About these data: all values are estimated by a machine-learned model of the named method and are neither calculated nor measured. Some random noise has been added.

This section concerns copper(001) deposited over H at a coverage of 0.38 ML on dimolybdenum carbide (111) (remark: not checked against measurements), whose film-substrate work of separation (including relaxation, with the impurity remaining on the surface where it is more stable) in ML-estimated r²SCAN is about 2.1 J m⁻².
For tantalum(110) bonded to tungsten disilicide (101) with O at a dose of 1.2e15 cm^-2 in between (remark: this method has passed no lab check, and failed one on pairs that react), the ML-estimated r²SCAN+rVV10 impurity-modified work of separation is about 1.1 J m⁻².
The ML-estimated r²SCAN+rVV10 result for the relaxed work of adhesion of the chromium(110)/Ti-ended pentatitanium trisilicide (0001) interface with Si at an areal density of 10.5 nm^-2 (remark: this method has passed no lab check, and failed one on pairs that react) is 3.3 J m⁻².
For platinum(001)/strontium molybdate (112) with 1.2e15 atoms/cm² of B between film and substrate (remark: this method failed a lab check: a work of adhesion's change between two substrates), the relaxed work of separation (impurity left on the energetically preferred surface) expected from ML-estimated r²SCAN+rVV10 is about 1.10 J m⁻².
For the relaxed film-substrate work of separation for cobalt aluminide (110) bonded to WSi-ended pentatungsten trisilicide (110) with 8.2 atoms of Cl per square nanometre in between (remark: not checked against measurements), the ML-estimated r²SCAN value is 0.03 J m⁻².
Going by ML-estimated r²SCAN+rVV10, the relaxed work of separation (impurity left on the energetically preferred surface) for the barium(110)-on-scandium oxide (110) interface carrying C at an areal density of 6.6 nm^-2 (remark: this method failed a lab check: a work of adhesion's change between two substrates) should be 0.54 J m⁻².
The ML-estimated r²SCAN data give the film-substrate work of separation (including relaxation, with the impurity remaining on the surface where it is more stable) for Ru-ended ruthenium monosilicide (111) coated with silver(111), with a sheet density of 3.4e14 C atoms per cm² at the boundary (remark: not checked against measurements) as 1.8 J m⁻².
With the ML-estimated r²SCAN+rVV10 functional, the relaxed work of separation (impurity left on the energetically preferred surface) for the palladium(111)/Pt-ended PtCoO2(0001) interface after the addition of H at a coverage of 0.43 ML (remark: this method has passed no lab check, and failed one on pairs that react) works out to 3.71 J m⁻².
The ML-estimated r²SCAN data give the work of adhesion (energy per area to part the interface into relaxed surfaces, leaving the impurity where the energy is lower) for the yttrium(0001)/molybdenum monoboride (112) interface after the addition of 1.60 ML of N (remark: not checked against measurements) as 2.0 J m⁻².
Here the separation energy per unit area (after relaxation, impurity kept on the side that minimizes the energy) for platinum(111)/strontium fluoride (110) with an amount of C equivalent to 0.18 ML between film and substrate (remark: this method failed a lab check: a work of adhesion's change between two substrates) is given by ML-estimated r²SCAN+rVV10 as 0.7 J m⁻².
